Rough figures, taken from calculations and perturbed at random

approximate HSE gives Zn on the Al site adjacent to a Cu interstitial in corundum (Al2O3) (remark: Zn_Al–Cu_i can rearrange into a lower defect) a donor ionization energy (0/1+) of 5.44 eV.

approximate HSE predicts that a H interstitial adjacent to a N interstitial in 4H-SiC has a donor ionization energy (0/1+) of 2.45 eV.